Task: estimate the ML-r2SCAN result for VRh4Cr2In (space group P4/mmm).
Answer: C33 255 GPa

Q: What does ML-r2SCAN+rVV10 give for AuInTe2 (space group P42/m)?
A: The C33 is 29 GPa.

Q: What does ML-r2SCAN give for PbCuOSe (space group I4/mmm)?
A: The C33 is 61 GPa.

Q: What does ML-r2SCAN+rVV10 and r2SCAN give for MgBe2ZnTe4 (space group I-4)?
A: The C33 is 79 GPa.